ML-HSE06 gives SiTeCl2 [Cmce] an estimated smallest direct band-gap energy Eg,dir of 3.22 eV.
ML-r2SCAN + spin-orbit coupling gives C₁₇H₁₄FBrO₂Te [#2] a spin-splitting energy ΔE (CB) of 0.0 meV.
ML-r2SCAN gives Rb₃TmV₂O₈ [#164] a mean polar LO phonon energy of 40.7 meV.
ML-r2SCAN+rVV10 predicts that body-centered tetragonal In (110)/cubic CeO₂ (111) has a minimum atom–atom distance between film and substrate of 2.22 Å.